Estimated by a model fitted to DFT

ML-r2SCAN+rVV10 predicts that the WC-type ZrTe(112̄0)/rhombohedral Al₄C₃(0001) interface (remark: this method failed a lab check: work of separation) has a work of separation W_sep of 0.76 J/m2.
ML-r2SCAN+rVV10 gives the hexagonal Mg(0001)/tetragonal CuAl₂(110) interface a work of separation W_sep of 1.68 J/m2.